Surrogate-model predictions (not first-principles results).

At the ML-r2SCAN+rVV10 level, amorphous Si17Sb19Te55Se9 (remark: a learned potential made the glass) shows a gravimetric density of 4.95 g/cc.

At the ML-HSE06 + SOC level, CdS<sub>0.3125</sub>Te<sub>0.6875</sub>/InSb, strained to MgTe (110) (remark: this method failed a lab check) shows a conduction-band edge of the second layer above that of the first layer of 0.03 eV.

At the ML-HSE level, InTa<sub>2</sub>V<sub>2</sub>Se<sub>8</sub> (Cmmm, no. 65) shows a predicted band gap of 0.06 eV.

According to ML-r²SCAN, Mg2Ag8Zn (Imm2) has a room-temperature resistivity of 5.3 uOhm cm.

According to ML-r2SCAN+rVV10, CsAcSnS<sub>3</sub> (P2<sub>1</sub>/m, no. 11) has a hole mass of 1.35 m0.

At the ML-r2SCAN+rVV10 level, amorphous ZrO<sub>2</sub>-MgO-SiO<sub>2</sub> (14 mol% MgO and 11 mol% SiO<sub>2</sub>, balance ZrO<sub>2</sub>) (remark: a learned potential made the glass) shows a gravimetric density of 4.93 g/cc.

According to ML-r²SCAN, MnIn3Rh4 (P3m1) has a shear modulus of 59 GPa.

According to ML-r²SCAN, Y<sub>2</sub>MgHf<sub>6</sub>O<sub>16</sub> (R-3, no. 148) has a shear modulus of 93 GPa.

According to ML-HSE06 + SOC, Al0.6875Ga0.3125N/In0.125Al0.875N on Al0.375Ga0.625N(0001) (remark: this method failed a lab check) has a conduction-band edge of the second layer above that of the first layer of -0.25 eV.

According to ML-r²SCAN, an amorphous SiO<sub>2</sub>/HfO<sub>2</sub> stack with an oxide layer whose cations are 75% holmium and 25% phosphorus (remark: a learned potential made the glass; this method failed a lab check; the HfO2 is largely crystalline) has a ΔV<sub>th</sub> of -0.316 V.

According to an ML model of a dielectric-dependent hybrid + SOC, K0.5Ag0.5NbO3/Ba0.5Pb0.5TiO3 on KTaO3(001) (remark: this method failed a lab check) has a valence-band edge of the first layer above that of the second layer of -0.48 eV.

According to an ML model of a dielectric-dependent hybrid + SOC, β-Al<sub>0.75</sub>Ga<sub>1.25</sub>O<sub>3</sub>/β-Al<sub>1.5</sub>Ga<sub>0.5</sub>O<sub>3</sub>, strained to β-Al<sub>0.5</sub>In<sub>0.5</sub>GaO<sub>3</sub> (−201) (remark: this method failed a lab check) has a conduction-band edge of the second layer above that of the first layer of 0.60 eV.